Predictions of a model fitted to DFT for possibly hypothetical materials

At the ML-DFT (r2SCAN) level, HfO2 with a crystalline WYC2 metal gate (remark: a learned potential made the glass) shows a W_sep (unrelaxed) of 2.7 J/m^2. At the ML-DFT (r2SCAN) level, crystalline NbZrC2 on amorphous Al2O3 (remark: a learned potential made the glass) shows a W_sep (unrelaxed) of 1.3 J/m^2. According to ML-DFT (r2SCAN), Ta3Cr on amorphous Al2O3 with 7 O/nm² between them (remark: a learned potential made the glass) has a W_sep (unrelaxed) of 2.0 J/m^2. At the ML-DFT (r2SCAN) level, SiO2 with a crystalline PbHf metal gate (remark: a learned potential made the glass) shows a W_sep (unrelaxed) of 0.5 J/m^2. At the ML-DFT (r2SCAN) level, ZrO2 with a BeTa metal gate, with 2 O/nm² at the interface (remark: a learned potential made the glass) shows a W_sep (unrelaxed) of 3.7 J/m^2. According to ML-DFT (r2SCAN), crystalline HfMoC2 on amorphous HfSiO4 (remark: a learned potential made the glass) has a W_sep (unrelaxed) of 1.3 J/m^2. According to ML-DFT (r2SCAN), Al2O3 with a Bi3Mn metal gate, with 7 O/nm² at the interface (remark: a learned potential made the glass) has a W_sep (unrelaxed) of 2.0 J/m^2. At the ML-DFT (r2SCAN) level, Al2O3 with a WSi3 metal gate (remark: a learned potential made the glass) shows a W_sep (unrelaxed) of 1.3 J/m^2. According to ML-DFT (r2SCAN), Al2O3 with a crystalline Ta3HfN4 metal gate (remark: a learned potential made the glass) has a W_sep (unrelaxed) of 1.0 J/m^2. According to ML-DFT (r2SCAN), SiO2 with a NiLa metal gate (remark: a learned potential made the glass) has a W_sep (unrelaxed) of 2.1 J/m^2. According to ML-DFT (r2SCAN), HfO2 with a CdGa metal gate (remark: a learned potential made the glass) has a W_sep (unrelaxed) of 0.7 J/m^2. At the ML-DFT (r2SCAN) level, ZrO2 with a largely disordered Pb3Ti metal gate, with 7 O/nm² at the interface (remark: a learned potential made the glass) shows a W_sep (unrelaxed) of 3.3 J/m^2. At the ML-DFT (r2SCAN) level, crystalline TaV on amorphous HfO2 (remark: a learned potential made the glass) shows a W_sep (unrelaxed) of 3.6 J/m^2. According to ML-DFT (r2SCAN), CoSi3 on amorphous ZrO2 (remark: a learned potential made the glass) has a W_sep (unrelaxed) of 1.8 J/m^2. According to ML-DFT (r2SCAN), Al2O3 with a Ga3Be metal gate, with 4.5 O/nm² at the interface (remark: a learned potential made the glass) has a W_sep (unrelaxed) of 2.7 J/m^2. At the ML-DFT (r2SCAN) level, Al2O3 with a crystalline W3VN4 metal gate, with 2 O/nm² at the interface (remark: a learned potential made the glass) shows a W_sep (unrelaxed) of 2.4 J/m^2. At the ML-DFT (r2SCAN) level, crystalline NbZrN2 on amorphous Al2O3 (remark: a learned potential made the glass) shows a W_sep (unrelaxed) of 1.2 J/m^2. At the ML-DFT (r2SCAN) level, Al2O3 with a crystalline NbZr metal gate (remark: a learned potential made the glass) shows a W_sep (unrelaxed) of 3.7 J/m^2. According to ML-DFT (r2SCAN), ZrO2 with a ScW metal gate, with 4.5 O/nm² at the interface (remark: a learned potential made the glass) has a W_sep (unrelaxed) of 4.3 J/m^2. According to ML-DFT (r2SCAN), ZrO2 with a largely disordered Ni3Zr metal gate (remark: a learned potential made the glass) has a W_sep (unrelaxed) of 3.7 J/m^2. At the ML-DFT (r2SCAN) level, SiO2 with a BiZr metal gate (remark: a learned potential made the glass) shows a W_sep (unrelaxed) of 0.2 J/m^2. According to ML-DFT (r2SCAN), crystalline Zr3ScN4 on amorphous Al2O3 with 4.5 O/nm² between them (remark: a learned potential made the glass) has a W_sep (unrelaxed) of 4.4 J/m^2. At the ML-DFT (r2SCAN) level, HfO2 with a Ta3Ba metal gate (remark: a learned potential made the glass) shows a W_sep (unrelaxed) of 2.2 J/m^2. According to ML-DFT (r2SCAN), Al2O3 with a largely disordered ZrPt metal gate, with 7 O/nm² at the interface (remark: a learned potential made the glass) has a W_sep (unrelaxed) of 3.3 J/m^2.